Estimated by a model fitted to DFT

Crystal & Space group & Case & Theory & Remark & Result \\
\hline
SiC & - & Hf substituting C and migrating via a C vacancy in charge state 0, 3C & ML-r2SCAN & - & migration energy 5.46 eV \\
litharge-type SnO & - & K substituting for Sn with one Mg atom in place of a host Sn atom as its nearest neighbour & ML-estimated HSE06 & shallow levels aren't counted & charge transition level (0/-1) below the conduction band minimum 0.46 eV \\
cuprite Cu2O & - & single Ga atom replacing Cu and Ni occupying one Cu site side by side & ML-estimated HSE06 & - & binding energy (Fermi level at the valence band's top) -1.05 eV \\
rock-salt MgO & - & extra, interstitial Li atom beside Ti at a Mg site & ML-predicted HSE06 & shallow levels aren't counted & +1/0 charge-state transition energy above the VBM 6.31 eV \\
zinc-blende GaSb & - & nearest-neighbor pair of an extra, interstitial sodium atom and a zirconium atom occupying a gallium site & ML-HSE06 & - & reaction energy gain for Zr_Ga(+1) + Na_i(+1) → Zr_Ga–Na_i(+2) -0.17 eV \\
Ge & - & -1 state of Au(i), diamond-cubic & ML-HSE06 & - & migration barrier 0.62 eV \\
wurtzite GaN & - & O on the N sublattice and the Ba-on-Ga substitution side by side & ML-predicted HSE06 & - & binding energy (positive if they attract) (Fermi level at mid-gap) 1.37 eV \\
theta-Al2O3 & - & La in place of one Al atom paired with an extra, interstitial Li atom & ML-HSE06 & - & binding energy (positive if they attract) (La_Al(0) + Li_i(-1) → La_Al–Li_i(-1)) 0.77 eV \\
ZnO & - & 0 state of the Zr_Zn–V_Zn complex, wurtzite & ML-r2SCAN & - & migration enthalpy 1.62 eV \\
HfZrO4 & Pc & Ga_Zr substitution next to Si in place of one Zr atom, an ordered alloy & surrogate HSE06 & - & binding energy (positive if they attract) (Ga_Zr(-1) + Si_Zr(-2) → Ga_Zr–Si_Zr(-3)) 0.21 eV \\
SrTiO3 & I4/mcm & migration of interstitial N, tetragonal, charge -3 & ML-predicted r2SCAN & - & diffusion barrier 1.62 eV \\
α-quartz SiO2 & - & +2 state of the interstitial Ag atom & estimated r2SCAN & - & migration barrier 0.16 eV \\
cubic diamond (C) & - & Be on C's site next to interstitial Cl & ML-HSE06 & shallow levels aren't counted & energy of the 0/-1 transition below the conduction band bottom 3.21 eV \\
β-Si3N4 & - & Al substituting for Si next to a Sb atom occupying a Si site & ML-estimated HSE06 & shallow levels aren't counted & transition level for +1/0 relative to the VBM 0.09 eV \\
c-Si & - & 1NN complex of interstitial Co with S substituting for Si & ML-estimated HSE06 & - & binding energy of the pair in charge state +1 0.9 eV \\
wurtzite AlN & - & Li_i-N_i complex & ML-estimated HSE06 & shallow levels aren't counted & 0/-2 charge-state transition energy above the VBM 4.38 eV \\